Formula	Space group	Method	Estimated E_gap [eV]
Ag2 O4 Sr1	C2/c, monoclinic	ML-HSE06	2.38
Br4 Cl2 Co2 Ge1	P1, triclinic	ML-HSE06	3.23
As2 Be2 Se2 Yb3	R-3m, rhombohedral	ML-HSE06	0.81
B4 O8 Pu1	Pnma, orthorhombic	ML-HSE06	3.02
Ga15 Mo1 Y16	Cm, monoclinic	ML-HSE06	0.00
Cs4 I3 Si1	I-43m, cubic	ML-HSE06	2.19
PoBi4Te17Pb12	Pna21	ML-GW (G0W0 from HSE06)	0.89
La4Sb6C2O19	Cm	ML-HSE06	3.59